Machine-learning estimates, not calculations

When Si occupying one Zr site immediately neighbouring a single S atom replacing O in monoclinic ZrO2 is calculated with ML-HSE06, the binding energy for all-neutral constituents is 1.62 eV.

We ran ML-estimated HSE06 on a complex of an Al atom occupying a Si site and interstitial F in 4H-SiC (space group P63mc) and found that its E_B (neutral) is 2.75 eV.